Task: estimate the ML-r2SCAN with HSE06 band edges result for Tb at the Cu position in Cu2 Ge1 S4 Zn1 (#121) (in the growth that favours it most) (remark: further charges may be stable).
Answer: midgap formation energy 3.07 eV

Task: estimate the ML-r2SCAN with HSE06 band edges result for an aluminum-on-strontium antisite defect (AlSr) in AlSr2Se3 (#62) (defect formation energy minimized over growth conditions) (remark: further charges may be stable).
Answer: midgap formation energy 1.45 eV

Task: estimate the ML-r2SCAN with HSE06 band edges result for aluminum on the germanium site (AlGe) in copper germanium sulfide (#9) (defect formation energy minimized over growth conditions) (remark: further charges may be stable).
Answer: midgap formation energy 0.23 eV

Task: estimate the ML-r2SCAN+rVV10 with HSE06 band edges result for lithium on the cadmium site (LiCd) in Ga4CdSb4Se (#160) (defect formation energy minimized over growth conditions) (remark: further charges may be stable).
Answer: midgap formation energy 0.16 eV

Q: What does an ML model of the study of a defect (r2SCAN+rVV10, against HSE06's band edges) give for praseodymium on the zinc site (PrZn) in zinc azide (#14) (remark: further charges may be stable)?
A: The defect formation enthalpy at mid-gap EF under the growth conditions most favourable to the defect is 2.32 eV.

Task: estimate the ML-r2SCAN+rVV10 with HSE06 band edges result for S on As's site in Ba2Sr3As4 (P21/c) (in the growth that favours it most) (remark: further charges may be stable).
Answer: midgap formation energy 0.38 eV

Q: What does an ML model of the study of a defect (r2SCAN, against HSE06's band edges) give for interstitial H in ThP2O7 (Pca21) (remark: further charges may be stable)?
A: The defect formation enthalpy at mid-gap EF under the growth conditions most favourable to the defect is 1.43 eV.

Q: What does an ML model of the study of a defect (r2SCAN+rVV10, against HSE06's band edges) give for aluminum on the scandium site (AlSc) in Bi3ScBa3 (#64) (remark: further charges may be stable)?
A: The defect formation enthalpy at mid-gap EF under the growth conditions most favourable to the defect is 0.27 eV.

Task: estimate the ML-r2SCAN with HSE06 band edges result for a germanium monovacancy (VGe) in Zn2GeSiP4 (#82) (defect formation energy minimized over growth conditions) (remark: further charges may be stable).
Answer: midgap formation energy 2.49 eV

Q: What does an ML model of the study of a defect (r2SCAN, against HSE06's band edges, with one trapped carrier's self-interaction removed) give for scandium on the zinc site (ScZn) in willemite (zinc silicate) (remark: further charges may be stable)?
A: The defect formation enthalpy at mid-gap EF under the growth conditions most favourable to the defect is -0.19 eV.

Q: What does an ML model of the study of a defect (r2SCAN, against HSE06's band edges) give for interstitial iodine (I_i) in CuCsGeS4 (#136) (remark: further charges may be stable)?
A: The defect formation enthalpy at mid-gap EF under the growth conditions most favourable to the defect is 1.53 eV.

Task: estimate the ML-r2SCAN with HSE06 band edges result for chlorine on the sulfur site (ClS) in Dy2OS2 (#14) (defect formation energy minimized over growth conditions) (remark: further charges may be stable).
Answer: midgap formation energy -0.39 eV

Task: estimate the ML-r2SCAN with HSE06 band edges result for interstitial Zn in Ti3N4 (Pnma) (in the growth that favours it most) (remark: further charges may be stable).
Answer: midgap formation energy 2.22 eV

Q: What does ML-r2SCAN with HSE06 band edges give for magnesium on the copper site (MgCu) in CuCaP (#194) (defect formation energy minimized over growth conditions) (remark: further charges may be stable)?
A: The midgap formation energy is 1.45 eV.

Task: estimate the ML-r2SCAN with HSE06 band edges result for an oxygen interstitial (O_i) in ThY2O5 (#62) (defect formation energy minimized over growth conditions) (remark: further charges may be stable).
Answer: midgap formation energy 0.33 eV

Q: What does ML-r2SCAN with HSE06 band edges give for Pb on F's site in BaSr2F6 (I4/mmm) (in the growth that favours it most) (remark: further charges may be stable)?
A: The midgap formation energy is 2.87 eV.